| formula | space group | system | method | median free path of the heat carriers [nm] |
|---|---|---|---|---|
| Zr3HfH8Se4 | P-1, #2 | evaluated at temperature T = 300 K | ML-r2SCAN | 48 |
| HfPtCrO6 | P42nm, #102 | evaluated at temperature T = 300 K | ML-r2SCAN+U | 64 |
| LuKP2O7 | P21/c, #14 | evaluated at temperature T = 300 K | ML-r2SCAN | 2.79 |
| Tb2Cu(SeO4)2(OH)4 | P21/c | at 300 K | ML-r2SCAN | 21.3 |